Compound; Theory; Remark; Valence band offset of the first layer with respect to the second layer [eV]
junction between K0.5Ag0.5Ta0.75Nb0.25O3 and K0.5Ag0.5SbO3, strained to SrTiO3 (001); an ML model of a dielectric-dependent hybrid + SOC; this method failed a lab check; -0.18
junction between SrHf0.75Ti0.25O3 and PbSnO3, strained to SrTiO3 (001); an ML model of a dielectric-dependent hybrid + SOC; this method failed a lab check; -0.81
junction between Ba0.5Sr0.5HfO3 and PbTiO3, strained to PbHf0.75Sn0.25O3 (001); an ML model of a dielectric-dependent hybrid + SOC; this method failed a lab check; -1.44
junction between KTaO3 and LaScO3, strained to KNbO3 (001); an ML model of a dielectric-dependent hybrid + SOC; this method failed a lab check; -0.12
junction between β-Al1.5In0.25Ga0.25O3 and β-Al1.25Ga0.75O3, strained to β-Al0.25Ga1.75O3 (−201); an ML model of a dielectric-dependent hybrid + SOC; this method failed a lab check; 0.13
junction between AgTaO3 and KNbO3, strained to KNbO3 (001); an ML model of a dielectric-dependent hybrid + SOC; this method failed a lab check; 0.42
junction between BiSc0.5In0.5O3 and KTaO3, strained to SrTiO3 (001); an ML model of a dielectric-dependent hybrid + SOC; this method failed a lab check; 1.09
junction between PbTiO3 and Ba0.5Sr0.5TiO3, strained to NdGaO3 (001); an ML model of a dielectric-dependent hybrid + SOC; this method failed a lab check; 0.97
junction between β-Al0.25In0.25Ga1.5O3 and β-Al1.5Ga0.5O3, strained to β-Ga2O3 (−201); an ML model of a dielectric-dependent hybrid + SOC; this method failed a lab check; 0.49
junction between PbHfO3 and SrHf0.75Sn0.25O3, strained to NdScO3 (001); an ML model of a dielectric-dependent hybrid + SOC; this method failed a lab check; 1.41
junction between SrSn0.25Ti0.75O3 and BaZrO3, strained to SrTiO3 (001); an ML model of a dielectric-dependent hybrid + SOC; this method failed a lab check; 0.28
junction between KNbO3 and BaZr0.75Sn0.25O3, strained to LaInO3 (001); an ML model of a dielectric-dependent hybrid + SOC; this method failed a lab check; 0.62
junction between SrHfO3 and KTaO3, strained to Ba0.5Pb0.5HfO3 (001); an ML model of a dielectric-dependent hybrid + SOC; this method failed a lab check; -0.54
β-Al1.5In0.5O3/β-Al1.25In0.5Ga0.25O3 on β-Al0.25Ga1.75O3(−201); an ML model of a dielectric-dependent hybrid + SOC; this method failed a lab check; -0.16
junction between β-Al0.25Ga1.75O3 and β-Al0.5In0.5GaO3, strained to β-Al0.75Ga1.25O3 (−201); an ML model of a dielectric-dependent hybrid + SOC; this method failed a lab check; -0.48
β-Al0.5In0.25Ga1.25O3/β-Al1.5In0.25Ga0.25O3 on β-In0.25Ga1.75O3(−201); an ML model of a dielectric-dependent hybrid + SOC; this method failed a lab check; 0.34